Estimates, from a fitted model

# ML-estimated cell parameter a [Å]; ML-estimated hardness [gigapascals]; ML-estimated melting point [kelvin]; ML-estimated volume per atom V₀ [Å³]; ML-estimated coefficient of thermal expansion [10⁻⁶/K]
tetragonal SrPrCo₂O₆ (No. 123), 3.842, 9, 1700, 11.1, 11.8
tetragonal RbBiSO (No. 129), 5.165, 1.2, 980, 25, 22.3
R-3m Bi2GeS4, 4.444, 1.2, 990, 24, 16.1
cubic Tl₂MgSn (No. 225), 4.630, 0.50, 600, 26, 28.9
tetragonal Fe₁.₇₇Ni₀.₉₆Ru₀.₂₇Ge₀.₂P₀.₈ (No. 82), 9.73, 7.5, 1300, 11.9, 11.8
cubic Ir₂I (No. 227), 5.673, 3.2, 1500, 21, 10.8
rhombohedral Be₂BHO₃ (No. 167), 8.28, 7.8, 1300, 9.1, 11.8
rhombohedral F₄AsCl (No. 166), 8.19, 0.9, 240, 18.3, 29.2
P4/mbm Hf3Al0.9Si1.1, 7.31, 11, 2200, 18.8, 8.9
cubic Al₀.₉Gd₀.₁Fe₂H₂.₉ (No. 227), 6.289, 5.4, 1200, 8.1, 14.4
cubic Mn₃Ga₀.₆₂Sn₀.₃₈C (No. 221), 4.265, 6.8, 1400, 12.2, 14.1
tetragonal TeSiAl₂ (No. 122), 6.010, 4.4, 1300, 26, 5.4
tetragonal InPPd (No. 139), 6.129, 3.7, 1100, 17.5, 14.3
hexagonal Ta₀.₁₄S₀.₈₆Si₂ (No. 191), 6.32, 6.3, 1300, 18.7, 9.8
hexagonal NdPt₂C (No. 180), 4.542, 5.0, 1900, 16.5, 9.2
hexagonal CsMgBr₃ (No. 194), 7.64, 0.61, 820, 33, 36.4
cubic Na₂MoF₆ (No. 225), 6.34, 2.5, 960, 14.3, 20.9
rhombohedral Sr₃Tb₂P₆H₆S₁₈ (No. 148), 11.73, 2.0, 900, 21, 16.8
tetragonal LiCoRhF₆ (No. 136), 4.843, 3.7, 1000, 11.2, 17.6
tetragonal BaSr₄Sc₂O₈ (No. 139), 4.749, 6.6, 2200, 15.8, 11.9
cubic YCo₄Sb₉Sn₃ (No. 204), 9.05, 5.2, 1200, 22, 12.9
hexagonal Mg(B₂Rh₃)₂ (No. 187), 6.60, 11, 1800, 11.4, 9.8
tetragonal Ba₂MnCo₂As₂O₂ (No. 139), 4.029, 5.2, 1500, 18.6, 13.8
hexagonal O₁₇Sr₆Tb₂Ti₄ (No. 194), 5.398, 8, 2200, 13.5, 10.1
cubic Y₂Pt₂O₇ (No. 227), 10.26, 14, 2100, 11.9, 6.8
tetragonal BaHf₀.₄₁Ti₀.₅₉Fe₀.₀₀₉O₃ (No. 99), 4.429, 9, 2300, 13.6, 8.4
cubic Tb₂BaS₄ (No. 227), 9.40, 3.1, 2000, 26, 11.3
cubic Sm₂Re₂O₇ (No. 227), 10.32, 11, 2100, 12.6, 6.7
tetragonal Er₀.₈₃Gd₀.₁₇VO₄ (No. 141), 7.19, 6.6, 2000, 13.3, 4.5
cubic InRe₃N (No. 221), 3.780, 10, 1900, 13.9, 6.4
cubic InNiSb₂ (No. 216), 6.087, 3.9, 950, 23, 14.2
infinite-layer BaCuO₂, 4.068, 4.4, 1600, 15.7, 13.6